Estimates for ideal, clean interfaces

| formula | method | remark | result |
|---|---|---|---|
| V(110) on TiSi-ended Ti5Si3(0001) (Mn5Si3 structure) | surrogate r2SCAN+rVV10 | this method has passed no lab check, and failed one on pairs that react | separation work 4.47 J/m² |
| I4/mmm BaO2(110) on Pna21 ZnSiN2(010) | surrogate r2SCAN+rVV10 | - | ideal work of separation (W<sub>sep</sub>) 0.81 J/m² |
| NiF<sub>2</sub>(110) [P4<sub>2</sub>/mnm]/CeO<sub>2</sub>(111) [Fm-3m] stack | surrogate r2SCAN+rVV10 | - | ideal work of separation (W<sub>sep</sub>) 0.81 J/m² |
| Ba<sub>2</sub>MgWO<sub>6</sub>(111) [Fm-3m]/Mg<sub>2</sub>GeO<sub>4</sub>(111) [Fd-3m] stack | surrogate r2SCAN+rVV10 | - | ideal work of separation (W<sub>sep</sub>) 2.97 J/m² |
| Pm-3m YMg(100) on P21212 Pd7Se4(010) | surrogate r2SCAN+rVV10 | - | ideal work of separation (W<sub>sep</sub>) 4.09 J/m² |
| Cu<sub>3</sub>Au(110) [Pm-3m]/HfC(100) [Fm-3m] stack | surrogate r2SCAN+rVV10 | - | ideal work of separation (W<sub>sep</sub>) 2.41 J/m² |
| SrTl(100) [Pm-3m]/Tl(10-11) [P6<sub>3</sub>/mmc] stack | surrogate r2SCAN+rVV10 | - | ideal work of separation (W<sub>sep</sub>) 1.12 J/m² |
| Ta<sub>2</sub>C(01-11) [P-3m1]/LaRh(010) [Cmcm] stack | surrogate r2SCAN+rVV10 | - | ideal work of separation (W<sub>sep</sub>) 2.54 J/m² |